formula	functional	energy per unit interface area [J m-2]
YGa2/GaSb(001) Schottky contact	ML-DFT (r2SCAN)	0.41
Ni2In3 on AlGaN2(10-10)	ML-DFT (r2SCAN)	1.97
Ca/GaSb(110) Schottky contact	ML-DFT (r2SCAN)	-2.90
ScPd/β-Ga2O3(100) Schottky contact	ML-DFT (r2SCAN)	-3.83
AgZn/GaP(110) Schottky contact	ML-DFT (r2SCAN)	0.87
HfH2 on H-terminated diamond(110)	ML-DFT (r2SCAN)	0.74
Lu/InGaAs2(001) Schottky contact	ML-DFT (r2SCAN)	-3.22
HfIr3 on BAs(110)	ML-DFT (r2SCAN)	1.18
YIn3 on GaSb(001)	ML-DFT (r2SCAN)	0.21
MgB2 on InGaAs2(001)	ML-DFT (r2SCAN)	0.69
PdTe2/InP(001) Schottky contact	ML-DFT (r2SCAN)	0.56
NbRh on InAs(001)	ML-DFT (r2SCAN)	0.55
RuGa on GaP(110)	ML-DFT (r2SCAN)	0.76
VAu2/GaP(001) Schottky contact	ML-DFT (r2SCAN)	0.81
Ti2Ga on 6H-SiC(000-1)	ML-DFT (r2SCAN)	1.12
ScGe/Ga2AsSb(001) Schottky contact	ML-DFT (r2SCAN)	-0.01